These calculated values have been blurred a little, so none is exact

anatase TiO2, substitutional Al on the Ti sublattice next to Mg replacing a Ti atom
functional: approximate HSE06
remark: the host may rearrange around Al_Ti–Mg_Ti(+1); a lower state of Al_Ti–Mg_Ti(+1) may be missing; the host may rearrange around Al_Ti(+1); the host may rearrange around Mg_Ti(+2)
binding energy when E_F lies at the host's own trapped hole's level: 1.5 eV

2H-MoS2, N on S's site next to interstitial H
functional: approximate HSE06
binding energy (positive if they attract) (Fermi level at the conduction band's bottom): 2.14 eV